Approximate values: calculated results with some random noise added.

In the case of As for Si in the film (site 1, with 4 Ti and 1 Si as neighbours) at a contact of amorphous Ti0.50Si0.50 on Si, sample 1, the electron barrier height shift from approximate HSE06 (VASP, unrelaxed, k points: 2) is about -0.02 eV.
The table lists the approximate HSE (2-/0) charge transition level above the VBM for La_Zr–P_Si in zircon (ZrSiO₄) as 6.03 eV.
Density functional theory with approximate r²SCAN puts the migration energy (Em) for three-dimensional transport for vacancy-assisted diffusion of substitutional aluminum on gallium sites in zinc blende GaAs (3- charge state) at 2.08 eV.
Q: What is the approximate HSE migration barrier within the (1 1 1) plane for P migration by the interstitial mechanism in CaF2 (Fm-3m, fluorite-type, charge -1)? A: 0.04 eV.
Going by approximate r²SCAN, the upper limit of the migration energy for three-dimensional diffusion for interstitial aluminum (Alᵢ) diffusion in wurtzite GaN (3+ charge state) should be 1.72 eV.
Evaluating the valence band offset (Al₀.₂₅Ga₀.₇₅As relative to GaAs) for the Al₀.₂₅Ga₀.₇₅As/GaAs(001) heterojunction with approximate r²SCAN gives about -0.2 eV.
If you need the valence band offset (Mg₃P₂O₈ relative to GeS) for the Mg₃P₂O₈(011) (P2₁/c)/GeS(001) (Pnma) heterojunction, approximate r2SCAN+rVV10 with HSE06 band edges gives -3.7 eV.
The approximate HSE prediction for the energy to transfer the dopant from the GaAs interior to the interface of B in place of Al or Ga at the interface of Al0.25Ga0.75As on GaAs(001) (1.56×10¹⁴ per cm²) is 0.0 eV.
